Ti in Ru at 450 K; ML-DFT (r2SCAN); free energy of segregation to grain boundaries -0.3 eV
K in hcp Co at 750 K; ML-DFT (r2SCAN); free energy of segregation to grain boundaries -1.7 eV
La dissolved in Al at 900 K; ML-DFT (r2SCAN); free energy of segregation to grain boundaries -1.8 eV
Hf in Ru at 600 K; ML-DFT (r2SCAN); free energy of segregation to grain boundaries -0.5 eV